Surrogate-model predictions for possibly hypothetical materials

When ZnPdSbO₆ [P-1] is calculated with ML-DFT (r2SCAN), the plasma frequency is 1.04 eV.
When non-crystalline Si₂₀.₁Al₁₅.₈O₆₄ is calculated with ML-r²SCAN with HSE06's shift (remark: a learned potential made the glass; this method failed a lab check), the estimated Tauc band gap is 6.37 eV.